# A fitted model's guesses for known or invented materials

When Ta₂ZrIrN (space group Cmcm, No. 63) is calculated with ML-DFT-r2SCAN, the incompressibility is 248 GPa. We ran ML-DFT-r2SCAN on Pt2O3 (space group Fm-3c) and found that its incompressibility is 222 GPa. We ran ML-DFT-r2SCAN on TiW₂Ca (space group P4₂/mnm, No. 136) and found that its incompressibility is 89 GPa. We ran ML-DFT-r2SCAN on Mg₁₅Al₂N₂ (space group P3m1, No. 156) and found that its incompressibility is 50.9 GPa. When NbPdTe5 (space group Cmcm) is calculated with ML-r2SCAN+rVV10, the incompressibility is 37.0 GPa. We ran ML-r2SCAN+rVV10 on Ag₂HfBr₆ (space group R-3, No. 148) and found that its incompressibility is 20.1 GPa. When Hf3Fe5Cd4 (space group Pm) is calculated with ML-DFT-r2SCAN, the incompressibility is 104 GPa. When Fe2MoO6 (space group Pbcn) is calculated with ML-r2SCAN+U, the incompressibility is 187 GPa. When La2MgCu4Sn3 (space group P-4m2) is calculated with ML-DFT-r2SCAN, the incompressibility is 81 GPa. We ran ML-DFT-r2SCAN on BaY₄Si₅O₁₇ (space group P2₁/m, No. 11) and found that its incompressibility is 106 GPa. We ran ML-DFT-r2SCAN on Sc₂PtSi₃ (space group P2₁/m, No. 11) and found that its incompressibility is 122 GPa. When La₈PdZn₂ (space group C2/m, No. 12) is calculated with ML-DFT-r2SCAN, the incompressibility is 34.8 GPa. We ran ML-DFT-r2SCAN on LaNi₄Ga₆ (space group P-6m2, No. 187) and found that its incompressibility is 125 GPa. When Ce₂(B₃F₂O₆)₃·6H₂O (space group R32, No. 155) is calculated with ML-r2SCAN+rVV10, the incompressibility is 44.0 GPa. We ran ML-r2SCAN+U+rVV10 on Cs₉Ca₂Fe₂I₁₀Cl₉ (space group I4/mcm, No. 140) and found that its incompressibility is 15.3 GPa. We ran ML-DFT-r2SCAN on GaMoO₄ (space group I4₁/a, No. 88) and found that its incompressibility is 222 GPa.